Task: estimate the ML-DFT (r2SCAN) result for glassy Ni78B22 (remark: a learned potential made the glass).
Answer: formation energy -0.07 eV/atom